Calculated results with some random noise added

Compound	Space group	System	Functional	Remark	Result
α-Al2O3	R-3c	C on Al's site next to N on O's site	approximate HSE06	-	E_B (neutral) 4.72 eV
monoclinic HfO2	P21/c	1NN complex of a single O interstitial with Nb occupying one Hf site	approximate HSE06	the host may rearrange around Nb_Hf–O_i(-3)	stabilization energy of the pair in Nb_Hf(-1) + O_i(-2) → Nb_Hf–O_i(-3) 0.52 eV
Hf0.5Zr0.5O2 in hafnia's polar orthorhombic form, with Hf and Zr in alternate (001) planes	-	nearest-neighbour configuration of substitutional C on the O site and Ta substituting for Hf	approximate HSE06	-	binding energy of the complex formed via C_O(-2) + Ta_Hf(-1) → C_O–Ta_Hf(-3) 0.71 eV